Surrogate-model predictions

A complex of phosphorus substituting for zirconium and tantalum substituting for zirconium in monoclinic ZrO2 was studied in ML-estimated HSE (remark: shallow levels aren't counted), where its ε(+2/0) − E_v equals 4 eV.

Se on O's site next to interstitial Cu in monoclinic HfO2 [P21/c] was studied in surrogate HSE (remark: shallow levels aren't counted), where its ε(+6/+4) − E_v equals 0.73 eV.